Estimates for ideal, clean interfaces

| Crystal | Method | Interfacial work of separation [J/m^2] |
|---|---|---|
| Pnma MgB4(100) on P63mc CdSe(10-10) | surrogate r2SCAN+rVV10 | 0.96 |